Rough figures, taken from calculations and perturbed at random.

Applied to a complex of hydrogen in an interstitial position and carbon substituting for oxygen in alpha-quartz silica (P3_221, no. 154), approximate hybrid DFT (HSE06) gives the (0/-) defect level below the bottom of the conduction band as 2.91 eV.
Approximate DFT (r2SCAN) | largely disordered AlLu on amorphous HfO2 with 4.5 O/nm² between them (remark: a learned potential made the glass) | unrelaxed work of separation | 3.67 J m-2
This section concerns a complex of sulfur substituting for phosphorus and cadmium substituting for gallium in GaP (gallium phosphide), whose binding energy E_b (neutral defects, positive = bound) in approximate hybrid DFT (HSE06) is about 2.40 eV.
The short answer is that the approximate r2SCAN with HSE06 band edges n-type Schottky barrier height for Ti5Si3 on GaAs(001) (remark: this method failed a lab check: a barrier's change between two contacts on one III–V crystal; this method failed a lab check: a barrier's change between two nitrides or other such compounds on Si or Ge) is about 0.58 eV.
The approximate r2SCAN+rVV10 with HSE06 band edges number for the CBO (SnS − PtTeS) of a bilayer with SnS on top of PtTeS (remark: unreliable, as it has next to no gap) is about 1.12 eV.
For a complex of a vacancy on the oxygen sublattice and silicon substituting for hafnium in monoclinic hafnium oxide (P2_1/c, no. 14), the metastable (2-/3-) defect level above the top of the valence band at the approximate hybrid DFT (HSE06) level of theory is 5.39 eV.
For a complex of scandium substituting for aluminum and lithium substituting for aluminum in AlN (aluminum nitride), the approximate DFT (r2SCAN) (0/-) defect level above the top of the valence band is about 0.3 eV.
As for vacancy-assisted diffusion of substitutional sulfur on oxygen sites in rhombohedral lanthanum aluminate (q=+2), the migration barrier in all three dimensions with approximate hybrid DFT (HSE06) comes out at about 0.82 eV.
When Se for Si in plane 4 (site 1, with 2 Ge and 2 Si as neighbours) at a contact of amorphous Ti0.50(Si,Ge)0.50 on Si0.5Ge0.5, sample 14 is treated with approximate r2SCAN (VASP, unrelaxed), the E_seg (bulk → site) is about -0.30 eV.
